# ML estimates for possibly hypothetical materials

| compound | symmetry | system | method | result |
|---|---|---|---|---|
| MgTa9Pd9C4 | Fd-3m | (111) surface | ML-r²SCAN | H adsorption energy (r2SCAN) -0.98 eV |
| ZnBe2Te3 | Cmc21 | (110) surface | an ML model of the study of adsorption in HSE06 (starting from r2SCAN+rVV10's structures) | HSE06-calculated oxygen adsorption energy ΔE_O 0.84 eV |
| Ni2MnSn | Fm-3m | (110) surface | ML-r²SCAN | *NH3 adsorption energy ΔE from r2SCAN -0.73 eV |
| Sr5Pt2Bi5 | Pm | (111) surface | an ML model of the study of adsorption in HSE06+D4 (starting from r2SCAN's structures) | ΔE_C* (HSE06+D4) 3.62 eV |